Learned estimates of DFT results (not simulated directly)

| Formula | Space group | Theory | Conduction spin splitting coefficient α [eV Å] |
|---|---|---|---|
| C8H3NOS2 | P21/c | ML-r2SCAN + spin-orbit coupling | 0.0000 |
| Na2HfBr4Cl2 | C2/m | ML-r2SCAN + spin-orbit coupling | 0.0000 |